ML-r²SCAN+rVV10 gives Sr₄GeSe₂ [I-42d, no. 122] a shear modulus of elasticity of 22.9 GPa.